Machine-learning estimates, not calculations

We ran ML-predicted r2SCAN+rVV10 on a trigonal CaMg2Sb2 (0001)/hexagonal TlInS2 (0001) stack and found that its interface separation energy is 0.3 J/m^2.
When a tetragonal CoGa3 (100)/cubic Ti2C (100) stack is calculated with ML-predicted r2SCAN+rVV10, the interface separation energy is 3.2 J/m^2.
When a hexagonal Cd (10-10)/orthorhombic FeB (001) stack is calculated with ML-predicted r2SCAN+rVV10, the interface separation energy is 2 J/m^2.
We ran ML-predicted r2SCAN+rVV10 on a film of RuAl (110) on Hf-ended SrHfO3 (010) (orthorhombic perovskite structure) (remark: this method failed a lab check: a work of adhesion's change between two substrates) and found that its work of interfacial separation per unit area is 1.6 J/m^2.
When an orthorhombic YSi (010)/cubic Co2MnSi (110) stack is calculated with ML-predicted r2SCAN+rVV10, the interface separation energy is 2.6 J/m^2.
We ran ML-predicted r2SCAN+rVV10 on a bcc Mo (110)/α-MoGe2 (100) stack and found that its interface separation energy is 3.9 J/m^2.
We ran ML-predicted r2SCAN+rVV10 on a tetragonal TiAl3 (001)/antifluorite Li2O (111) stack (remark: this method failed a lab check: work of separation) and found that its interface separation energy is 0.8 J/m^2.
We ran ML-predicted r2SCAN+rVV10 on a chalcopyrite CuBS2 (110)/tetragonal RbAlF4 (100) stack and found that its interface separation energy is 0.3 J/m^2.